Compound & Symmetry & Case & Theory & Remark & Result \\
\hline
CaCdSn$_2$As$_4$ & I$\bar{4}$, #82 & - & ML-r2SCAN+rVV10 & - & bulk elastic modulus 48.5 GPa \\
Ni2Ca4O9 & P-3c1 & O vacancy & ML-r2SCAN with HSE06 band edges & further charges may be stable & ε(0/1+) − E$_v$ 1.31 eV \\
Ir$_3$Te$_7$ & Im$\bar{3}$m, #229 & (321) facet & ML-LDA & - & workfunction 4.85 eV \\
ordered In$_{0.75}$Al$_{0.25}$Sb & P$\bar{4}$3m, #215 & Mg incorporated on the Al sublattice & ML-HSE06 & further charges may be stable & ε(1−/0) − E$_v$ 0.04 eV \\
Te$_{76}$Ge$_{24}$ glass & - & - & ML-r2SCAN+D3 & a learned potential made the glass & predicted gap without tail states 0.92 eV \\
Pd16Co3 & C2/c & (110) surface & ML-RPBE & - & workfunction 4.63 eV \\
I4/mmm La2BiO2(101) on R-3 BiI3(0001) & - & - & ML-r2SCAN+rVV10 with HSE06 band edges & this method failed a lab check & barrier height Φ$_{Bn}$ -0.25 eV \\
Se$_{61}$Ge$_{20}$Si$_{19}$ glass & - & - & ML-r2SCAN+D3 & a learned potential made the glass & form. energy -0.29 eV per atom \\
chalcopyrite magnesium germanium arsenide (100)/cubic lanthanum hafnate (110) stack & - & - & ML-r2SCAN+rVV10 with HSE06 band edges & - & valence band offset of MgGeAs$_2$ with respect to La$_2$Hf$_2$O$_7$ 3.22 eV \\
largely disordered Y$_3$Ru on amorphous alumina, with 2 O/nm² at the interface & - & - & ML-r2SCAN & a learned potential made the glass & rigid work of separation 4.02 J/m² \\
Co$_3$Cr$_4$(PO$_4$)$_6$ & P$\bar{1}$, #2 & (001) facet & ML-r2SCAN+U & - & surface energy 0.93 J/m² \\
Y$_4$Au$_2$O$_9$ & Pbcn, #60 & - & ML-r2SCAN & - & high-frequency dielectric constant ε$_∞$ (r2SCAN) 4.79 \\
SrHf on amorphous zirconia & - & - & ML-r2SCAN & a learned potential made the glass; this method failed a lab check & effective work function (EWF) 3.55 eV \\
Sn$_8$Ge$_2$S$_3$F$_{14}$ & Pnna, #52 & - & ML-r2SCAN+rVV10 & - & effective mass (holes) 1.86 m_0 \\
Ni$_2$PdSi & Cmcm, #63 & (043) facet & ML-r2SCAN & - & workfunction 4.88 eV \\
GeNbN & P4/nmm, #129 & (102) facet & ML-r2SCAN+rVV10 & - & surface energy 1.63 J/m² \\
Si$_2$AlP & P4$_1$2$_1$2, #92 & carriers: holes & ML-HSE06 with spin-orbit coupling where it matters, averaged at 300 K, over all directions & - & ⟨m$_h$*⟩ (HSE06) 0.63 m_0 \\
Li$_2$Zr$_2$PdO$_7$ & P2/c, #13 & - & ML-r2SCAN & - & electronic part of the relative permittivity (ε$_{el}$) 5.19 \\
HgBe$_3$Te$_4$ & I$\bar{4}$2m, #121 & Be self-interstitial & ML-r2SCAN+rVV10 with HSE06 band edges & further charges may be stable & ε(0/1+) − E$_v$ 1.44 eV \\
amorphous Ni69Ca15La16 oxynitride with 20% N & - & - & ML-r2SCAN+rVV10 & a learned potential made the glass & energy of formation from the elements -1.72 eV per atom \\
EuCdRh$_3$PbW & P6$_3$mc, #186 & - & ML-r2SCAN & - & G 44.3 GPa \\
α-BiNbO$_4$ (010) on top of triclinic In$_4$Sn$_3$O$_{12}$ (100) & - & - & ML-r2SCAN+rVV10 & this method failed a lab check & W$_{sep}$ 1.27 J/m² \\
BaAu$_2$Te$_2$S$_6$ & P$\bar{1}$, #2 & - & ML-r2SCAN+rVV10 and HSE06 & - & electronic part of the relative permittivity (ε$_{el}$) 6.31 \\
ZnO-Al$_2$O$_3$-HfO$_2$ glass (molar ratio 55.4:20.5:24.1) & - & - & ML-r2SCAN & a learned potential made the glass & zero-frequency dielectric constant 12.8 \\